According to ML-r2SCAN shifted to the HSE06 gap, hexagonal La₄BiSb₃O₁₆ in P6₃/m, hexagonal has a refractive index at long wavelengths of 2.00. At the ML-r2SCAN meta-GGA level, rhombohedral Mn₄GeS₈ in R-3m, rhombohedral shows a magnetisation of 0.630 T. At the ML-HSE06 hybrid DFT level, tetragonal LaAuTe₂ in P-42₁m, tetragonal shows an estimated least direct gap with spin-orbit coupling of 0.90 eV. According to ML-r2SCAN+rVV10 with HSE06 band edges, an orthorhombic CaTi₂O₄(001) contact to orthorhombic LaInO₃(100) (remark: this method failed a lab check) has a hole barrier of 3.73 eV. At the ML-r2SCAN meta-GGA level, monoclinic Mg₃Co₂O₇ in P2/c, monoclinic (300 K) shows a lattice thermal conductivity of 12.1 W/(m K). According to ML-r2SCAN meta-GGA, orthorhombic Sc₆IrAg₅ in Cmmm, orthorhombic has an interband ε2 (2 eV) of 7.4. According to ML-r2SCAN+rVV10, rhombohedral H₄PbC₆IO₂ in R3, rhombohedral has a hole density of states mass of 6.0 m_e. According to ML-r2SCAN meta-GGA, K3Pd3P2 in R-3m has a permittivity at 633 nm (ε2) of 6.0. According to ML-r2SCAN meta-GGA, YHf2NbCo8 in R3m has a magnetic moment of 0.721 μB per atom. At the ML-r2SCAN meta-GGA level, elpasolite Cs₂KBiF₆ shows an estimated gap slope with log volume of -0.30 eV. According to ML-r2SCAN+U, monoclinic CsCuMgF₆ in Cm, monoclinic has a distance to the next conduction band of its spin of 0.03 eV. At the ML-r2SCAN meta-GGA level, trigonal KAg(CN)₂ in P-31c, trigonal shows a vibrational free energy (100 K) of 69.6 meV/atom. At the ML-r2SCAN meta-GGA level, rhombohedral BaRh₂Cu in R-3m, rhombohedral shows a cohesive energy of 4.33 eV/atom. At the ML-r2SCAN meta-GGA level, Sc2Ni5AsB2 in Pmma shows an interband ε2 (5 eV) of 8.6. According to ML-r2SCAN meta-GGA, tetragonal Sc₅Si₂Bi in I4/mcm, tetragonal has a reflectance (550 nm) of 44.8 %. At the ML-r2SCAN meta-GGA level, monoclinic ScTiCrSi₃Ge₃ in P2/m, monoclinic shows a Poisson ratio of 0.175.